Output of a DFT surrogate for known or invented materials:

With ML-DFT-r2SCAN, we obtain for amorphous Ta50Si30Y20 oxide (remark: a learned potential made the glass) a formation energy E_f of -3.1 eV atom⁻¹.
With ML-r2SCAN+D3, we obtain for amorphous Si–Sb–Se–S (8 at.% Si, 6 at.% Sb, 61 at.% Se and 25 at.% S) (remark: a learned potential made the glass) a formation energy E_f of -0.1 eV atom⁻¹.
Calculations on amorphous Ge67Mg33 oxide with ML-DFT-r2SCAN (remark: a learned potential made the glass) yield a formation energy E_f of -2.3 eV atom⁻¹.
Calculations on amorphous Si–Sb–Se–S (6 at.% Si, 8 at.% Sb, 48 at.% Se and 38 at.% S) with ML-r2SCAN+D3 (remark: a learned potential made the glass) yield a formation energy E_f of -0.1 eV atom⁻¹.
Calculations on amorphous As72Sr28 oxide with ML-DFT-r2SCAN (remark: a learned potential made the glass) yield a formation energy E_f of -2.2 eV atom⁻¹.
With ML-DFT-r2SCAN, we obtain for amorphous silicon titanium oxynitride (Si0.53Ti0.47O1.286N0.476) (remark: a learned potential made the glass) a formation energy E_f of -2.4 eV atom⁻¹.
With ML-r2SCAN+D3, we obtain for amorphous Si–As–B–Se (40 at.% Si, 15 at.% As, 4 at.% B and 41 at.% Se) (remark: a learned potential made the glass) a formation energy E_f of -0.2 eV atom⁻¹.
With ML-DFT-r2SCAN, we obtain for amorphous silicon titanium oxide (Ti/(Si+Ti) = 0.11) (remark: a learned potential made the glass) a formation energy E_f of -2.9 eV atom⁻¹.
With ML-r2SCAN+D3, we obtain for amorphous Ga–Ta–Ge–Te–Se (18 at.% Ga, 9 at.% Ta, 23 at.% Ge, 41 at.% Te and 9 at.% Se) (remark: a learned potential made the glass) a formation energy E_f of -0.2 eV atom⁻¹.
Calculations on amorphous Si–As–Se–S (6 at.% Si, 21 at.% As, 36 at.% Se and 37 at.% S) with ML-r2SCAN+D3 (remark: a learned potential made the glass) yield a formation energy E_f of -0.1 eV atom⁻¹.
Calculations on amorphous Ta49Si44Ti7 oxynitride with 37% N with ML-DFT-r2SCAN (remark: a learned potential made the glass) yield a formation energy E_f of -2.1 eV atom⁻¹.
With ML-DFT-r2SCAN, we obtain for amorphous Si45Mg42Ti13 oxide (remark: a learned potential made the glass) a formation energy E_f of -3.0 eV atom⁻¹.
With ML-r2SCAN+D3, we obtain for amorphous As26Ga20Si33Te16Se5 (remark: a learned potential made the glass) a formation energy E_f of -0.2 eV atom⁻¹.
Calculations on amorphous silicon yttrium oxynitride (Si0.9Y0.1O1.143N0.538) with ML-DFT-r2SCAN (remark: a learned potential made the glass) yield a formation energy E_f of -2.3 eV atom⁻¹.
Calculations on amorphous Al0.74Si0.21La0.05Ox with ML-DFT-r2SCAN (remark: a learned potential made the glass) yield a formation energy E_f of -3.1 eV atom⁻¹.
With ML-DFT-r2SCAN, we obtain for amorphous silicon aluminum oxynitride (Si0.82Al0.18O0.975N0.623) (remark: a learned potential made the glass) a formation energy E_f of -2.1 eV atom⁻¹.
With ML-DFT-r2SCAN, we obtain for amorphous silicon yttrium titanium oxynitride (Si0.56Y0.33Ti0.11O0.976N0.573) (remark: a learned potential made the glass) a formation energy E_f of -2.5 eV atom⁻¹.
With ML-r2SCAN+D3, we obtain for amorphous As–Sb–Te (53 at.% As, 9 at.% Sb and 38 at.% Te) (remark: a learned potential made the glass) a formation energy E_f of 0.1 eV atom⁻¹.
With ML-DFT-r2SCAN, we obtain for melt-quenched amorphous Si15.2Ta14.8Y6.1O38.3N25.5 (remark: a learned potential made the glass) a formation energy E_f of -2.2 eV atom⁻¹.
With ML-DFT-r2SCAN, we obtain for amorphous aluminum hafnium oxynitride (Al0.86Hf0.14O1.084N0.324) (remark: a learned potential made the glass) a formation energy E_f of -2.6 eV atom⁻¹.
Calculations on amorphous As74Al26 oxynitride with 28% N with ML-DFT-r2SCAN (remark: a learned potential made the glass) yield a formation energy E_f of -1.7 eV atom⁻¹.
Calculations on amorphous Ga32As16Se52 with ML-r2SCAN+D3 (remark: a learned potential made the glass) yield a formation energy E_f of -0.4 eV atom⁻¹.
Calculations on amorphous Al0.48Sc0.47Ti0.05Ox with ML-DFT-r2SCAN (remark: a learned potential made the glass) yield a formation energy E_f of -3.4 eV atom⁻¹.
With ML-DFT-r2SCAN, we obtain for amorphous SiYOx (Si:Y = 96:4) (remark: a learned potential made the glass) a formation energy E_f of -2.9 eV atom⁻¹.